Estimated by a model fitted to DFT

compound & functional & remark & result \\
\hline
P6$_{3}$/mmc Er (0001)/P-6m2 TaN (10-10) interface & surrogate r2SCAN+rVV10 & - & separation work 3.61 J/m2 \\
Tl (0001) in contact with HfSi (111) (FeB type) & surrogate r2SCAN+rVV10 & this method has passed no lab check, and failed one on pairs that react & ideal work of separation (W$_{sep}$) 1.36 J/m2 \\
P63/mmc La(0001) on Cmcm La3TaO7(110) & surrogate r2SCAN+rVV10 & this method failed a lab check: work of separation & separation work 1.38 J/m2 \\
P-62m TaN (10-11)/C2/c NdNbO$_{4}$ (010) interface & surrogate r2SCAN+rVV10 & this method failed a lab check: work of separation & separation work 1.96 J/m2 \\
P6/mmm TaB$_{2}$ (10-11)/Fm-3m La (111) interface & surrogate r2SCAN+rVV10 & - & separation work 2.99 J/m2 \\
Tl(0001) on TiSi2(001) (C49 structure) & surrogate r2SCAN+rVV10 & this method has passed no lab check, and failed one on pairs that react & ideal work of separation (W$_{sep}$) 1.16 J/m2 \\
Pm-3m NdZn(100) on F-43m InP(100) & surrogate r2SCAN+rVV10 & this method failed a lab check: work of separation & separation work 2.7 J/m2 \\
Pm-3m HoHg (110)/Fd-3m LaRh$_{2}$ (110) interface & surrogate r2SCAN+rVV10 & - & separation work 3.09 J/m2 \\
R-3m Sr$_{3}$V$_{2}$O$_{8}$ (01-12)/Pnma BeAl$_{2}$O$_{4}$ (100) interface & surrogate r2SCAN+rVV10 & - & separation work 1.91 J/m2 \\
P6$_{3}$/mmc Cd (0001)/Pm-3m FeNi$_{3}$ (111) interface & surrogate r2SCAN+rVV10 & - & separation work 2.28 J/m2 \\
I4$_{1}$/amd ZrSiO$_{4}$ (110)/P4$_{2}$/mnm MgH$_{2}$ (100) interface & surrogate r2SCAN+rVV10 & - & separation work 2.1 J/m2 \\
P-3m1 HfS$_{2}$ (0001)/Fm-3m NaI (110) interface & surrogate r2SCAN+rVV10 & - & separation work 0.2 J/m2 \\